ML estimates for materials that may not exist (not calculations):

| Compound | Symmetry | Case | Functional | Vacuum work function [eV] |
|---|---|---|---|---|
| W4SiB | P4/mcc | (111) surface | ML-r2SCAN | 4.44 |